A fitted model's guesses for materials that may not exist:

## Re(0001) bonded to ZnO(10−10)
ML-r2SCAN+rVV10 with HSE06 band edges results
electron barrier: 0.03 eV

## CuPd(110) bonded to PbWO4(001)
ML-r2SCAN+rVV10 with HSE06 band edges results
electron barrier: 1.71 eV

## Pd(111) bonded to Ta3N5(110)
ML-r2SCAN+rVV10 with HSE06 band edges results
electron barrier: 0.81 eV

## CuPd(110) bonded to BeO(11−20)
ML-r2SCAN+rVV10 with HSE06 band edges results
electron barrier: 5.46 eV

## Bi(0001) bonded to Ta3N5(110)
ML-r2SCAN+rVV10 with HSE06 band edges results
electron barrier: 0.46 eV

## Os(0001) bonded to TiO2-terminated SrTiO3(001)
ML-r2SCAN+rVV10 with HSE06 band edges results
electron barrier: 0.44 eV

## Ga(010) on Si3N4(0001) (α-silicon nitride structure)
ML-r2SCAN+rVV10 with HSE06 band edges results
electron barrier: 3.80 eV

## Ni(111) bonded to LaScO3(001)
ML-r2SCAN+rVV10 with HSE06 band edges results
electron barrier: 2.46 eV

## Sn(100) bonded to diamond-structured C(111)
ML-r2SCAN+rVV10 with HSE06 band edges results
electron barrier: 3.90 eV

## CuPd(110) bonded to YAlO3(001)
ML-r2SCAN+rVV10 with HSE06 band edges results
electron barrier: 3.94 eV

## Pb(001) bonded to ZnF2(100)
ML-r2SCAN+rVV10 with HSE06 band edges results
electron barrier: 0.29 eV

## Ta(110) bonded to Sn-terminated SrSnO3(010)
ML-r2SCAN+rVV10 with HSE06 band edges results
electron barrier: 0.15 eV

## Cu3Au(111) bonded to MgGa2O4(001)
ML-r2SCAN+rVV10 with HSE06 band edges results
electron barrier: 1.78 eV

## Au(001) bonded to CaF2(111)
ML-r2SCAN+rVV10 with HSE06 band edges results
electron barrier: 4.62 eV

## Rh(111) on Na2O(110) (antifluorite structure)
ML-r2SCAN+rVV10 with HSE06 band edges results
electron barrier: 1.14 eV

## RuAl(110) on CaWO4(001) (scheelite structure)
ML-r2SCAN+rVV10 with HSE06 band edges results
electron barrier: 1.35 eV

## TiN(001) on BaSO4(001) (baryte structure)
ML-r2SCAN+rVV10 with HSE06 band edges results
electron barrier: 2.44 eV

## In(101) on V2O5(001) (shcherbinaite structure)
ML-r2SCAN+rVV10 with HSE06 band edges results
electron barrier: 0.47 eV

## Zr(0001) bonded to BeO(10−10)
ML-r2SCAN+rVV10 with HSE06 band edges results
electron barrier: 4.61 eV

## Li(110) bonded to Y2SiO5(001)
ML-r2SCAN+rVV10 with HSE06 band edges results
electron barrier: 1.70 eV

## Ag(111) bonded to Sn-terminated SrSnO3(010)
ML-r2SCAN+rVV10 with HSE06 band edges results
electron barrier: 1.04 eV

## Zn(0001) on SiO2(100) (rutile structure)
ML-r2SCAN+rVV10 with HSE06 band edges results
electron barrier: 1.99 eV

## Al(111) bonded to B2O3(01−11)
ML-r2SCAN+rVV10 with HSE06 band edges results
electron barrier: 2.75 eV

## Cu3Au(111) bonded to Hf-terminated SrHfO3(101)
ML-r2SCAN+rVV10 with HSE06 band edges results
electron barrier: 2.77 eV

## Pb(111) on PbWO4(101) (scheelite structure)
ML-r2SCAN+rVV10 with HSE06 band edges results
electron barrier: 1.77 eV

## Pb(111) bonded to LaScO3(010)
ML-r2SCAN+rVV10 with HSE06 band edges results
electron barrier: 2.66 eV

## Tl(0001) on Y2O3(110) (bixbyite structure)
ML-r2SCAN+rVV10 with HSE06 band edges results
electron barrier: 2.30 eV

## Rh(001) bonded to LiF(110)
ML-r2SCAN+rVV10 with HSE06 band edges results
electron barrier: 6.23 eV

## Zn(0001) on YAlO3(100) (orthorhombic perovskite structure)
ML-r2SCAN+rVV10 with HSE06 band edges results
electron barrier: 3.03 eV

## In(101) bonded to YF3(001)
ML-r2SCAN+rVV10 with HSE06 band edges results
electron barrier: 3.93 eV

## Pd(001) bonded to Bi2O3(−101)
ML-r2SCAN+rVV10 with HSE06 band edges results
electron barrier: 1.87 eV

## Au(001) bonded to LaScO3(100)
ML-r2SCAN+rVV10 with HSE06 band edges results
electron barrier: 3.06 eV